According to ML-r2SCAN, PtGe on β-Ga2O3(001) has a γ_int of 1.39 J m⁻².
At the ML-r2SCAN level, Ba3SrAg2I2O4 (R-3m) shows a shear modulus G of 16.5 GPa.
At the ML-r2SCAN+rVV10 with HSE06 band edges level, R-3m Bi(0001) on P41212 TeO2(100) (remark: this method failed a lab check) shows an electron Schottky barrier of 1.65 eV.
According to ML-HSE06 with spin–orbit coupling, the InxAl1−xAs (x = 0.9375)/InxAl1−xSb (x = 0.625) heterojunction grown on In0.375Al0.625Sb(001) (remark: this method failed a lab check) has a VBO (In0.9375Al0.0625As − In0.625Al0.375Sb) of -0.31 eV.
At the ML-HSE06 level, Ac8Ag3O16 (P-1) shows a predicted bandgap of 1.11 eV.
At the ML-r2SCAN level, the (111) surface of ThMoSe2 (Pnma) shows a workfunction of 3.50 eV.
According to ML-r2SCAN+rVV10, a single aluminum impurity atom in Sb (R-3m) has a heat of solution ΔH_sol from the pure element of 0.34 eV.
At the ML-r2SCAN+U level, a neutral O monovacancy in Ac2GaAlO6 (P21/m) (O-rich regime) shows an E_form of 5.86 eV.
At the ML-HSE06 level, S on P's site in Ba2B5P5 (P21) (remark: further charges may be stable) shows a (+1/0) defect level above the top of the valence band of 1.09 eV.
According to ML-r2SCAN, the CaSeO4(010) surface (P21/c) has a VBM depth below vacuum of 8.07 eV.
At the ML-r2SCAN, quasi-harmonic to first order level, ZnBe2O3 (I-4m2) shows an average linear CTE at 300 K (r2SCAN) of 5.0 ppm/°C.
According to ML-r2SCAN+rVV10, LiSr3AlAs2Se2 (P2/m) has a shear modulus G of 32.6 GPa.
According to ML-r2SCAN, S and Bi on each other's sites in Ni3Bi2S2 (C2/m) (charge: 0) has a defect formation energy E_form of a closely spaced antisite pair of 2.06 eV.
At the ML-r2SCAN level, the BaCu2SnS4(001) surface (I-42m) shows a VBM depth below vacuum of 5.22 eV.
According to ML-r2SCAN, the Rh2B3(010) surface (Cmcm) has a ΔE_F* (r2SCAN) of -0.72 eV.
According to ML-HSE06, the SrSeO4(010) surface (Cmce) (from the bulk band edges) has a VBM depth below vacuum of 8.88 eV.